A fitted model's guesses for known or invented materials

We ran ML-DFT (r2SCAN) on Al₂₀B₃₁Si₄₉ glass (remark: a learned potential made the glass; the modulus is about 15% above a fully relaxed glass's) and found that its Young's modulus is 116 GPa. When amorphous Si47N53 at 2.488 g/cm³ is calculated with ML-r2SCAN+rVV10 (remark: a learned potential made the glass), the Young's modulus is 197 GPa. When Ge₀.₉₂Al₀.₀₈O₁.₉₆ glass is calculated with ML-r2SCAN+rVV10 (remark: a learned potential made the glass), the Young's modulus is 45.5 GPa. When Ge₃₁S₃₄Y₃₅ glass is calculated with ML-r2SCAN+rVV10 (remark: a learned potential made the glass), the Young's modulus is 65 GPa. We ran ML-r2SCAN+rVV10 on Se₅₀Si₃₄Te₁₆ glass (remark: a learned potential made the glass) and found that its Young's modulus is 13.9 GPa. When P₃₂S₁₃Se₅₅ glass is calculated with ML-r2SCAN+rVV10 (remark: a learned potential made the glass), the Young's modulus is 13.9 GPa. We ran ML-r2SCAN+rVV10 on As₁₇In₂₀Se₃₁Te₃₂ glass (remark: a learned potential made the glass) and found that its Young's modulus is 23.2 GPa. We ran ML-DFT (r2SCAN) on glassy Fe₂₅Hf₁₄Zr₆₁ (remark: a learned potential made the glass; the modulus is about 15% above a fully relaxed glass's) and found that its Young's modulus is 70 GPa. We ran ML-r2SCAN+rVV10 on amorphous Al59Si41 oxide (remark: a learned potential made the glass) and found that its Young's modulus is 105 GPa. We ran ML-r2SCAN+rVV10 on Si₀.₅₂Y₀.₂₉Al₀.₁₉OxNy glass (N/(N+O) = 0.4) (remark: a learned potential made the glass) and found that its Young's modulus is 136 GPa. We ran ML-r2SCAN+rVV10 on Zn₀.₇₈W₀.₁₇Ga₀.₀₅O₁.₃₆₅ glass (remark: a learned potential made the glass) and found that its Young's modulus is 75 GPa. When Hf₀.₅₆Zr₀.₂₈Y₀.₁₆O₁.₉₂ glass is calculated with ML-r2SCAN+rVV10 (remark: a learned potential made the glass), the Young's modulus is 141 GPa.